formula  space group  theory  electron effective mass m* [m_e]
LiNa₅Cl₆  C2/m  ML-DFT (r2SCAN)  0.41